## tetragonal CuAs$_{2}$O$_{6}$ (space group P4$_{2}$/mnm), T/K = 300
ML-r2SCAN results
median speed of heat-carrying phonons: 3.97 km/s

## orthorhombic SrIrO$_{4}$ (strontium iridium oxide) (space group Pbcn)
ML-HSE06 results
estimated minimum direct band gap with spin-orbit coupling: 1.77 eV

## Li7TiFe7Co7Si9 (space group P222)
ML-r2SCAN results
volume-normalised absorption cross-section of a small spherical particle in water over 400–700 nm: 14.9 μm²/μm³

## orthorhombic TiPd$_{2}$P$_{3}$ (titanium palladium phosphide) (space group Pnma)
ML-r²SCAN+rVV10 results
total density of states (TDOS) at E$_{F}$: 0.365 per eV per atom